Surrogate-model predictions

Within ML-estimated HSE06, Sc on Ga's site next to interstitial Co in wurtzite GaN (remark: shallow levels aren't counted) is found to have a ε(+3/+2) referenced to the valence band edge of 0.1 eV.